{"compound": "RaZn2As2", "space_group": "No. 139", "method": "ML-r²SCAN", "hole mass [m₀]": 0.4}
{"compound": "Co in hcp Co at 600 K", "method": "ML-r²SCAN", "free energy of solute segregation to grain boundaries [eV]": -0.1}
{"compound": "amorphous Al0.5Mg0.5O0.91N0.23 on GaSb", "method": "ML-r2SCAN with hybrid band edges", "remark": "a learned potential made the glass; this method failed a lab check", "CBO (Al0.5Mg0.5O0.91N0.23 relative to GaSb) [eV]": 1.8}
{"compound": "ScAlSb2", "space_group": "No. 26", "system": "(110) facet, from the bulk band edges", "method": "ML-HSE", "ionization potential (IP) [eV]": 4.9}
{"compound": "Si8C4SeS7", "space_group": "No. 2", "method": "ML-r2SCAN+rVV10", "low-frequency dielectric constant": 7}
{"compound": "CdGa4As4S", "space_group": "R3m", "method": "ML-r2SCAN+rVV10", "shear modulus [GPa]": 40}
{"compound": "Sb(0001) on ZrO2-ended BaZrO3(001) (cubic perovskite structure)", "method": "ML-r2SCAN+rVV10 with HSE06 band edges", "Schottky barrier Φn [eV]": 2.7}
{"compound": "LaSn3 deposited on 6H-SiC(000-1)", "method": "ML-r²SCAN", "areal energy density of the interface [J/m²]": 1.5}
{"compound": "amorphous Al0.9Ti0.1O1.55 on Ge", "method": "ML-r2SCAN with hybrid band edges", "remark": "a learned potential made the glass; this method failed a lab check", "CBO (Al0.9Ti0.1O1.55 relative to Ge) [eV]": 2.4}
{"compound": "Zr4PdSnC2", "space_group": "No. 187", "method": "ML-r²SCAN", "predicted energy gap [eV]": 0.0}
{"compound": "AlP/AlAsP (P content 43.75%) heterostructure grown on GaAs(110)", "method": "ML-HSE06 + spin-orbit coupling", "remark": "this method failed a lab check", "CBO (AlAs0.5625P0.4375 relative to AlP) [eV]": 0.2}
{"compound": "TlTaO2F2", "space_group": "No. 14", "method": "ML-HSE", "predicted energy gap [eV]": 4.7}
{"compound": "Pb(001) on Ti-ended Ti2SC(0001) (211 MAX structure)", "method": "ML-r2SCAN+rVV10", "remark": "this method failed a lab check", "interface separation energy [J/m²]": 2.7}
{"compound": "HfScTaCo2Tc", "space_group": "No. 163", "method": "ML-r²SCAN", "shear modulus [GPa]": 87}
{"compound": "GaAsSb (Sb content 50%)/Al0.3125Ga0.6875As0.9375Sb0.0625 heterostructure grown on GaAs(001)", "method": "ML-HSE06 + spin-orbit coupling", "remark": "this method failed a lab check", "CBO (Al0.3125Ga0.6875As0.9375Sb0.0625 relative to GaAs0.5Sb0.5) [eV]": 0.0}
{"compound": "Nb(110) on C-terminated W2C(110)", "method": "ML-r2SCAN+rVV10", "remark": "this method failed a lab check", "interface separation energy [J/m²]": 4.4}